Approximate values: calculated results with some random noise added.

Within approximate hybrid DFT (HSE06), the metastable transition level (4+/5+) above Ev for the C_O-C_O complex in o-hafnium dioxide (Pca2_1) (remark: C_O–C_O(+4) may not be converged; a level of C_O–C_O may be missing) comes to about 0.25 eV.
Turning to a Va_Ti center in tetragonal strontium titanium oxide (remark: sensitive to the host's soft mode; the perfect host can distort, which the reference lacks; the host may rearrange around v_Ti(0); v_Ti can rearrange into a lower defect), the approximate DFT (r2SCAN) metastable acceptor level (1-/0) above Ev amounts to 0.48 eV.
The approximate hybrid DFT (HSE06) functional places the metastable double acceptor level (2-/1-) above Ev for the Va_Al-C_N complex in wurtzite aluminium nitride (remark: C_N–v_Al can rearrange into a lower defect) at about 1.78 eV.
As for the Ta_Hf-Ca_Hf complex in monoclinic hafnium dioxide, the metastable acceptor level (1-/0) above Ev with approximate hybrid DFT (HSE06) comes out at 0.68 eV.
Within approximate DFT (r2SCAN), the metastable transition level (3+/4+) above Ev for the S_O-La_Hf complex in monoclinic hafnium dioxide (P2_1/c) (remark: the host may rearrange around La_Hf–S_O(+3); a level of La_Hf–S_O may be missing) comes to about -0.27 eV.
Going by approximate hybrid DFT (HSE06), the metastable triple acceptor level (3-/2-) above Ev for the N_i-Y_Al complex in 2H-aluminium nitride should be about 4.50 eV.
Within the approximate DFT (r2SCAN) approximation, the metastable acceptor level (1-/0) above Ev for the Mg_Zr-F_O complex in baddeleyite (zirconium oxide) takes the value about 0.1 eV.
As for the Sc_Hf-C_O complex in monoclinic ordered Hf0.5Zr0.5O2 (Pc, modeled as an ordered alloy) (remark: the host may rearrange around C_O–Sc_Hf(+5); C_O–Sc_Hf(+5) may not be converged), the metastable transition level (4+/5+) above Ev with approximate DFT (r2SCAN) comes out at about 1.86 eV.
Question: For the Cu_i-S_O complex in monoclinic hafnium dioxide (P2_1/c) (remark: a level of S_O–Cu_i may be missing), what is the metastable acceptor level (1-/0) above Ev in approximate DFT (r2SCAN)? Answer: about 3.4 eV.
